Machine-learning estimates, not calculations

{"formula": "wurtzite GaN", "case": "Se on N's site next to Sn on Ga's site", "xc": "ML-predicted HSE06", "remark": "shallow levels aren't counted", "transition level above valence band (+2/+1) [eV]": 3.14}
{"formula": "monoclinic ZrO2", "sg": "P21/c", "case": "Si_Zr-Sn_Zr complex", "xc": "surrogate HSE06", "defect-pair binding energy for Si_Zr(0) + Sn_Zr(-2) → Si_Zr–Sn_Zr(-2) [eV]": 0.66}
{"formula": "HfO2", "sg": "Pca21", "case": "As_Hf substitution next to Mg substituting for Hf", "xc": "ML-HSE06", "binding energy (Fermi level at mid-gap) [eV]": 0.66}
{"formula": "4H-SiC", "case": "substitutional Cl on the C site with Ga occupying one C site as its nearest neighbour", "xc": "surrogate HSE06", "binding energy (attraction positive) for Cl_C(+3) + Ga_C(0) → Cl_C–Ga_C(+3) [eV]": 0.4}
{"formula": "β-Ga2O3", "case": "Li_i defect and a single Sc atom replacing Ga side by side", "xc": "surrogate HSE06", "binding energy for E_F pinned at the conduction band's bottom [eV]": 0.06}
{"formula": "sapphire (Al2O3)", "case": "complex of Li at an Al site and a V_O vacancy", "xc": "ML-predicted HSE06", "complex binding energy for total charge -2 [eV]": 0.24}
{"formula": "bulk hexagonal BN", "case": "Co in interstitial configuration in the +1 charge state", "xc": "ML-predicted HSE06", "migration barrier [eV]": 0.21}
{"formula": "diamond cubic Si", "sg": "Fd-3m", "case": "single Mn interstitial and Si at an interstitial site side by side", "xc": "ML-HSE06", "remark": "shallow levels aren't counted", "+1/0 charge-state transition energy above the VBM [eV]": 0.91}
{"formula": "TiO2", "sg": "I41/amd", "case": "Fe on interstitial sites [0], anatase", "xc": "ML-r2SCAN", "migration enthalpy [eV]": 0.78}
{"formula": "hexagonal La2O3", "sg": "P-3m1", "case": "arsenic at an oxygen site next to fluorine on the oxygen site", "xc": "estimated HSE06", "binding energy with the Fermi level at the conduction band's bottom [eV]": 0.59}
{"formula": "zinc-blende GaAs", "case": "Ga_As-K_i pair", "xc": "surrogate HSE06", "neutral binding energy [eV]": 1.46}
{"formula": "wurtzite AlN", "case": "Na on Al's site next to O on N's site", "xc": "ML-estimated HSE06", "charge-conserving binding energy for Na_Al(-1) + O_N(+1) → Na_Al–O_N(0) [eV]": 1.73}
{"formula": "C", "sg": "Fd-3m", "case": "Cu_int in charge state -1, diamond-cubic", "xc": "ML-predicted HSE06", "migration enthalpy [eV]": 2.47}
{"formula": "zinc-blende SiGe", "case": "S_Si-F_i pair, an ordered alloy", "xc": "ML-estimated HSE06", "remark": "shallow levels aren't counted", "E_C − ε(0/-1) [eV]": 0.21}
{"formula": "diamond-cubic Ge", "sg": "Fd-3m", "case": "single Sn atom replacing Ge adjacent to substitutional Au on the Ge site", "xc": "estimated HSE06", "stabilization energy of the pair in Au_Ge(0) + Sn_Ge(0) → Au_Ge–Sn_Ge(0) [eV]": 0.18}